These notes report only estimates from a machine-learned model of what the named methods would give, not calculations or measurements. Some random noise has been added.

[estimated HSE06] The association energy (energy released on pairing, with all species neutral) for germanium with the Li-on-Ge substitution sitting right next to one Ru atom in an interstitial position is 2.05 eV.
This section concerns a single As2Se2V defect in germanium, whose total binding energy (energy released on assembling the neutral cluster from isolated neutral defects) in estimated HSE06 is 7.1 eV.
Within the estimated HSE06 approximation, the total binding energy (neutral cluster relative to all its separate neutral parts, positive if bound) for the dopant-decorated vacancy B3SbV in Ge (Fd-3m) takes the value 2.3 eV.
The estimated HSE06 value of the total cluster binding energy for a single As3V defect in Si (Fd-3m) (remark: all defects neutral) is 5.31 eV.
Going by estimated HSE06, the neutral-interstitial binding energy for the complex formed when the Zn interstitial joins a complex of one vacancy and one S on adjoining lattice sites in silicon should be 4.5 eV.
For the InZn3V cluster in germanium, the vacancy-dopant cluster binding energy (amount by which the neutral cluster lies below all its isolated neutral parts) expected from estimated HSE06 is 3.60 eV.
With estimated HSE06, the binding energy (energy released when two neutral defects form a neutral pair) for a single S interstitial and interstitial Ni side by side in germanium is 1.3 eV.
If estimated HSE06 is used for SiGe (F-43m) containing Sc on the Ge sublattice and the Sb-on-Ge substitution as nearest neighbours (remark: all defects neutral), the resulting pairwise binding energy is 1.3 eV.
[estimated HSE06] The pair binding energy (neutral charge states, negative if unbound) for the 1NN complex of the Na interstitial with Zn occupying one Si site in Si is about 1.5 eV.
In estimated HSE06, the trap binding energy (last interstitial only, all species neutral, positive if trapped) associated with an extra Cr atom between lattice sites held at the vacancy-dopant cluster Se2V in germanium is 2.55 eV.
With exchange and correlation described by estimated HSE06, the neutral-pair binding energy (positive when the pair is more stable than its separate neutral parts) for an interstitial Na atom adjacent to substitutional Zn on the Ge site in SiGe, ordered as zinc blende (the real alloy is random) is 1.8 eV.
With the estimated HSE06 functional, the total vacancy-dopant binding energy for the vacancy-dopant cluster Bi3InV in germanium (remark: all defects neutral) works out to about 5.93 eV.
